Predictions of a model fitted to DFT for real and hypothetical materials (not first-principles results).

Crystal & Symmetry & Functional & Remark & Predicted bandgap energy [eV] \\
\hline
Nd$_{3}$Dy & #194 & ML-r2SCAN+rVV10 & 4f levels left out & 0.00 \\